Machine-learning estimates, not calculations

We ran ML-estimated HSE06 hybrid DFT on the complex formed by Ga at a substitutional site and Te at a substitutional site in germanium and found that its binding energy of the complex for Ga_Ge′ + Te_Ge•• ⇌ (Ga_Ge-Te_Ge)• (energy released on pairing) is 0.83 eV.